Estimates, from a fitted model

# ML-estimated Debye temperature [K]; ML-estimated melting point [K]
Rh11Ca = 420 1995
V0.77Nb0.23 = 330 1968
Cs3SbO4 = 170 1208
WAlNi2 = 300 1762
AlCuB2 = 620 1251
Pd0.2Rh0.8 = 440 1985
PbPrSi4 = 300 1168
LuLi0.136Ni0.544Si3.13 = 460 1564
ScFe6Si6 = 650 1608
Mn2RhMg = 350 1519
BaTl2SnS4 = 170 1064
TiLi = 350 938
Tl3HfF7 = 160 806
Au0.22Ni0.78Te2 = 210 1034
CoGd = 230 1307
Nb0.82V0.18 = 270 2228